Estimates, from a fitted model

ML-estimated heat conductivity [W/(m K)]:
Bi0.6Gd0.4S1.01O0.015 [Fm-3m]: 4.10
Ge3V4: 4.34
KTe5Ag9: 0.211
LiTlS [Pnma]: 1.01
CuGeP2: 17.7
ZnSnP1.76As0.24: 3.83
SnNiV: 6.2
Eu3Rb2F11: 2.35
BeGeP2: 56
Fe3NdO11Zn6: 3.44
Y2BaS4: 1.89
Yb2Gd3Co12P22: 5.7
Cu0.7Sn0.3O: 3.85
Au2Rb3I6Br3: 0.389
Mo0.9Si0.1Pt0.94: 15.0
FeP0.92As0.08: 6.6
C6H3ONIF3: 1.45
F13LaRb2Te2: 0.63
InFeSnSe: 4.51
PdCl: 5.7
TiK2O3: 2.32
RbAgTe: 1.03
PrAsS2O: 1.57
C0.95N0.05: 83